Surrogate-model predictions

With ML-estimated HSE06, we obtain for the nearest-neighbour pair of the Al_Si substitutional defect and a single F atom replacing C in 3C-SiC a binding energy (positive if they attract) (between neutral defects) of 3.39 eV.
Calculations on the nearest-neighbour pair of substitutional Fe on the Al site and a single Ga atom replacing Al in wurtzite AlN [P63mc] with estimated HSE06 yield a neutral complex dissociation energy of -0.02 eV.
Calculations on the first-neighbour pair formed by La occupying one Hf site and the As_O substitutional defect in monoclinic HfO2 [P21/c] with ML-predicted HSE06 yield an equilibrium binding energy at the conduction band's bottom of -0.03 eV.
With ML-estimated HSE06, we obtain for the N_O-H_i complex in fluorite CeO2 a binding energy (attraction positive) for N_O(+5) + H_i(+1) → N_O–H_i(+6) of -0.33 eV.
With estimated HSE06, we obtain for C at an interstitial site and Si on the Al sublattice side by side in α-Al2O3 a reaction energy gain for Si_Al(0) + C_i(-2) → Si_Al–C_i(-2) of 2.51 eV.
With estimated HSE06, we obtain for the nearest-neighbour configuration of B on the Ga sublattice and one Se atom in place of a host O atom in beta-Ga2O3 [C2/m] (remark: shallow levels aren't counted) a transition level above valence band (+4/+2) of 0.94 eV.
Calculations on a nearest-neighbor pair of substitutional Cl on the O sublattice and substitutional B on the Sn sublattice in cassiterite (SnO2) with ML-predicted HSE06 yield a binding energy at E_F = the valence band's top of 1.54 eV.
With surrogate HSE06, we obtain for the Na_Si-P_O pair in α-quartz SiO2 a binding energy (positive if they attract) (Fermi level at mid-gap) of 4.84 eV.
With ML-r2SCAN, we obtain for interstitial Ru atoms in the +4 charge state in tetragonal ZrO2 a migration barrier of 2.53 eV.
Calculations on one C atom in an interstitial position immediately neighbouring the Mn-on-Ga substitution in wurtzite GaN with surrogate HSE06 yield a binding energy of the neutral pair of 1.91 eV.
With ML-HSE06, we obtain for a C_Se substitution paired with a missing selenium atom in 2H-WSe2 [P63/mmc] (remark: shallow levels aren't counted) a ε(0/-1) referenced to the valence band edge of 0.84 eV.